Source of all values: a machine-learned model estimating the named method's output, not calculations or measurements. Some random noise has been added.

We report the ML-predicted r2SCAN relaxed work of separation for an overlayer of Sr(111) on C-ended WC(0001) (tungsten carbide structure) with 4.3 atoms/nm² of F at the buried interface (remark: not checked against measurements) as 3.70 J/m2.
For the W(110)-on-Ti2N(111) (anti-rutile structure) interface carrying H at 0.33 monolayer coverage (remark: not checked against measurements), ML-predicted r2SCAN gives the relaxed adhesion energy (work per area to split the interface, minimized over which surface keeps the impurity) as 2.5 J/m2.
Next is the NiAl(110)-on-ThO2(111) (fluorite structure) interface carrying 0.19 ML of N (remark: this method failed a lab check: a work of adhesion's change between two substrates), where ML-predicted r2SCAN+rVV10 puts the relaxed film-substrate work of separation at about 1.15 J/m2.
We report the ML-predicted r2SCAN relaxed work of separation (cost per unit area of detaching the film, with the impurity on the more favourable face) for Pb(001) on RuSi(110) (caesium chloride structure) with 0.58 ML of B where the two meet (remark: not checked against measurements) as 1.18 J/m².
The value we adopt for the ML-predicted r2SCAN+rVV10 relaxed film-substrate work of separation of an interface holding Mg at 0.38 monolayer coverage between Al(001) and ReB2(10-10) (rhenium diboride structure) (remark: this method has passed no lab check, and failed one on pairs that react) is 2.6 J/m2.
For the relaxed separation work (lower of the values for leaving the impurity on the film or on the substrate) of the interface between Rh(001) and SnO2(110) (rutile structure) containing 1.2e15 Cl atoms per square centimetre (remark: not checked against measurements), ML-predicted r2SCAN yields 0.06 J/m².
Question: For an interface holding 7.0e14 Ti atoms per square centimetre between TiAl(101) and anti-rutile-type Ti2N(101) (remark: this method has passed no lab check, and failed one on pairs that react), what is the relaxed work of separation in ML-predicted r2SCAN+rVV10? Answer: 3.9 J/m2.
Method: ML-predicted r2SCAN+rVV10; property: work of separation (relaxed separated slabs minus the joined interface, per unit area, with the impurity on its preferred side); structure: the Sr(111)/CuAl2-type W2B(101) interface after the addition of H impurities at 4.1e14 cm⁻² (remark: this method has passed no lab check, and failed one on pairs that react); value: 2.4 J/m².
As for the interface between Al(111) and B-ended ZrB2(0001) (aluminium diboride structure) containing a sheet density of 3.3e14 N atoms per cm² (remark: this method has passed no lab check, and failed one on pairs that react), the relaxed separation work (lower of the values for leaving the impurity on the film or on the substrate) with ML-predicted r2SCAN+rVV10 comes out at 2.9 J/m2.
Estimated relaxed adhesion energy (work per area to split the interface, minimized over which surface keeps the impurity) for Cr(110) in contact with rock salt-type VC(001) across an interface containing P at 9.1 atoms per nm² (remark: not checked against measurements) (ML-predicted r2SCAN): 0.8 J/m².
If ML-predicted r2SCAN is used for a layer of Mo(110) on a substrate of quartz-type SiO2(0001) with B impurities at 7.3e14 cm⁻² sandwiched between them (remark: not checked against measurements), the resulting relaxed film-substrate work of separation is 0.04 J/m².
In the ML-predicted r2SCAN+rVV10 description of an overlayer of Pb(001) on Ta-ended TaB2(0001) (aluminium diboride structure) with Mn at 5.1 atoms per nm² at the buried interface (remark: this method has passed no lab check, and failed one on pairs that react), the film-substrate work of separation (including relaxation, with the impurity remaining on the surface where it is more stable) is 3.1 J/m².
Evaluating the work of separation after relaxation for the Pd(111)/spinel-type MgAl2O4(001) interface after the addition of Al impurities at 3.1e14 cm⁻² (remark: this method failed a lab check: a work of adhesion's change between two substrates) with ML-predicted r2SCAN+rVV10 gives about 1.5 J/m2.
In ML-predicted r2SCAN, the relaxed work of separation (cost per unit area of detaching the film, with the impurity on the more favourable face) associated with wurtzite-type AlN(11-20) coated with Re(0001), with 3.7e14 atoms/cm² of O at the boundary (remark: not checked against measurements) is about 2.1 J/m².
Estimated relaxed work of adhesion for the Al(111)/B-ended ZrB2(0001) (aluminium diboride structure) stack with a sheet density of 1.2e15 O atoms per cm² between the layers (remark: not checked against measurements) (ML-predicted r2SCAN): 1.55 J/m².
When the Bi(0001)/monoclinic tungsten trioxide-type WO3(-101) stack with C at 1 monolayer coverage between the layers (remark: not checked against measurements) is treated with ML-predicted r2SCAN, the work of separation is 0.00 J/m2.
For the TiN(001)/N-ended tungsten carbide-type TaN(10-12) interface after the addition of N at an areal density of 14.0 nm^-2 (remark: not checked against measurements), the film-substrate work of separation (including relaxation, with the impurity remaining on the surface where it is more stable) at the ML-predicted r2SCAN level of theory is 0.1 J/m2.
